At the ML-r2SCAN+rVV10 level, SnBi$_2$Te$_4$ (R$\bar{3}$m) shows an electron band mass of 0.191 mₑ. According to ML-r²SCAN, Ba3SrCa2Mo2O12 (P-4m2) has an electron band mass of 0.95 mₑ. At the ML-r2SCAN+rVV10 level, Fe$_3$PuBaK$_6$Cl$_{18}$ (P1) shows an electron band mass of 27.4 mₑ. At the ML-r2SCAN+rVV10 level, Rb2LaScO4 (P2/m) shows an electron band mass of 0.75 mₑ.